# Estimates from a network trained on simulations for known or invented materials

Mn1 Pt1 Sn1 Y1 in F-43m, #216
functional: ML-r2SCAN
intensity reflection coefficient at 650 nm: 53.8 %

Zn4MoN4 in P-421m
functional: ML-r2SCAN
F_vib(298 K): 26 meV atom⁻¹

La17Se24 in I-4
functional: ML-r2SCAN
net magnetization: 0.002 μ_B/atom

Ho7TiCuAgPt3 in P-6m2
functional: ML-r2SCAN
intensity reflection coefficient at 550 nm: 53.5 %

As6 Ca8 Mg1 in R-3, #148, T/K = 300
functional: ML-r²SCAN+rVV10
four-phonon scattering as a percentage of all scattering of heat-carrying phonons: 9.0

Ag6 Cu1 in R-3m, #166
functional: ML-r2SCAN
ρ: 10.2 g/cc

NaCaMo2(HPO4)2(PO4) in C2/c, at 300 K
functional: ML-r²SCAN+U
c-axis phonon thermal conductivity kph: 1.98 W/m-K

Ca2 Cu1 Fe1 O3 S1 in P4/nmm, #129
functional: ML-r2SCAN
mean phonon frequency: 273 cm^-1

YCa2Fe2 in I4/mmm
functional: ML-r2SCAN
reflectivity at the dip wavelength: 47.0 %

Al3 Ni1 Ta2 in R-3m, #166
functional: ML-r2SCAN
volume-specific absorption cross-section σ_abs/V of a small sphere in H₂O (700–1350 nm): 5.11 μm²/μm³

mercury peroxide in I-43m, #217
functional: ML-r2SCAN
Debye-averaged speed of sound: 1.35 km s⁻¹

FeCo6Si in Fm-3m
functional: ML-r²SCAN+rVV10
tensile modulus: 207 GPa

Ag1 Ni3 O1 in Fmm2, #42
functional: ML-r2SCAN
net magnetization: 0.009 μ_B/atom

β′-TaRu(110) contact to tetragonal CaO2(001)
functional: ML-r²SCAN+rVV10 with HSE06 band edges
remark: this method failed a lab check
p-type Schottky barrier height: 1.83 eV

cubic perovskite rubidium calcium hydride
functional: ML-r²SCAN+rVV10
F_vib(200 K): 73.6 meV atom⁻¹

Zn2RhAg in P4/mmm
functional: ML-r2SCAN
lightness (L*): 78.0

Al1 As2 Be1 K1 in I-4m2, #119
functional: ML-r²SCAN+rVV10
C12: 16 GPa

Br9 Fr1 I7 Rb15 in P4/nbm, #125
functional: ML-r²SCAN+rVV10 shifted to the HSE06 gap
theoretical maximum power conversion efficiency of a 0.5 μm thick solar cell from direct absorption: 0.0 %

C17H21SbO in P-1
functional: ML-r²SCAN+rVV10
energy separation to the next conduction band: 0.06 eV

Co2 Cr1 Rh1 in P4/mmm, #123
functional: ML-r2SCAN
V/N: 12.2 Å3/atom

Nd1 Ru2 Zn2 in I4/mmm, #139
functional: ML-r2SCAN
C44: 40.9 GPa

C12H14N10O in P-1, #2
functional: ML-r2SCAN
atomisation energy per atom: 4.77 eV atom⁻¹

Li2 P3 in Fmmm, #69
functional: ML-r²SCAN+rVV10 and r²SCAN
hole effective mass including the polaron correction: 0.59 m0

C8H7Cl2N3S in P-1, #2
functional: ML-r²SCAN+rVV10 shifted to the HSE06 gap
absorption coefficient at 589 nm from direct transitions: 0.0 per μm